amorphous Ge₀.₅Te₀.₃₃Se₀.₁₇
functional: ML-r2SCAN+D3
remark: a learned potential made the glass
predicted E_g excluding tail states: 1.10 eV

amorphous Se₀.₄₅Te₀.₄Ga₀.₁₃Sb₀.₀₂
functional: ML-r2SCAN+D3
remark: a learned potential made the glass
predicted E_g excluding tail states: 1.05 eV